# Predictions of a model fitted to DFT

SrSbSi2 (Cmcm) by ML-DFT-r2SCAN -> enthalpy of formation -0.33 eV atom⁻¹
Ba2Cu(BO3)2 (P21/c) by ML-DFT-HSE06 -> electronic dielectric constant 3.14
La₂AlWN₅ (P4/nmm), nitrogen vacancy (V_{N}) by ML-DFT-HSE06 (remark: further charges may be stable) -> E(+/0) - E_VBM 1.54 eV
Mg₃Pd₂V₂ (C2/m) by ML-DFT-r2SCAN -> ω_p 2.65 eV
amorphous Hf-Al-O-N (cation ratio Hf:Al = 61:39, N/(N+O) = 0.11) by ML-r2SCAN+rVV10 (remark: a learned potential made the glass) -> Young's modulus 159 GPa
NdRhO₃ (100)/RuGa₂ (010) by ML-r2SCAN+rVV10 with HSE06 band edges (remark: 4f levels left out) -> valence band offset (NdRhO₃ relative to RuGa₂) -1.55 eV
Ni₇SnBi₁₃ (R3), (213̄1) facet by ML-RPBE -> DFT-RPBE CO adsorption energy -1.18 eV
Al with Ca in solid solution (800 K) by ML-DFT-r2SCAN -> grain boundary segregation free energy -1.06 eV
amorphous Si-Mg-O-N (cation ratio Si:Mg = 94:6, N/(N+O) = 0.36) by an ML model of a learned potential -> ρ 2.60 g/cm3
K₀.₅Ag₀.₅Ta₀.₇₅Nb₀.₂₅O₃/Bi₀.₅La₀.₅ScO₃ heterojunction, (001) orientation, at the in-plane lattice constant of PrScO₃ by an ML model of a dielectric-dependent hybrid + spin-orbit coupling (remark: this method failed a lab check) -> conduction band offset (La₀.₅Bi₀.₅ScO₃ relative to K₀.₅Ag₀.₅Ta₀.₇₅Nb₀.₂₅O₃) 1.11 eV
Li₂Te₂S₅ (Pbcn), (1 0 0) facet by ML-DFT-r2SCAN -> surface energy 0.17 J/m^2
1L MoSSe (Se side down) supported on niobium diselenide by ML-r2SCAN+rVV10 with HSE06 band edges (remark: this method failed a lab check) -> electron barrier height 1.73 eV
Au with N in solid solution (500 K) by ML-DFT-r2SCAN -> grain boundary segregation free energy -0.35 eV
Pb₄Sn₂TaSbO₁₃ (P2₁), (1 0 0) facet by ML-DFT-r2SCAN -> surface energy 0.95 J/m^2
LiFeCl4 (P21/c) by ML-r2SCAN+rVV10 -> m_h 5.6 m0
Fe₂Si₃ (P4̄c2) by ML-DFT-r2SCAN (remark: without LO-TO splitting) -> highest optical phonon frequency at Γ 515 cm^-1